Predictions of a model fitted to DFT for known or invented materials (not simulated directly)

compound, symmetry, system, functional, remark, result
hexagonal MnSb2Zr6, "P-62m, No. 189", -, ML-r2SCAN meta-GGA, -, "vF,rms 2.66 ×10⁵ m/s"
Ti5Si4(001) [P41212] contact to CuGaO2(01-12) [R-3m], -, -, ML-r2SCAN+rVV10 with HSE06 band edges, this method failed a lab check, hole barrier height 1.70 eV
monoclinic CoO6RuSr3, "C2/c, No. 15", "neutral vacant oxygen site, O-rich chemical potentials", ML-r2SCAN+U, -, total magnetic moment change ΔM 0.03 Bohr magnetons
CsGaP4Au3, P42/nmc, -, ML-r2SCAN+rVV10, -, spectral reflectance R(λ) at 650 nm 32.3 %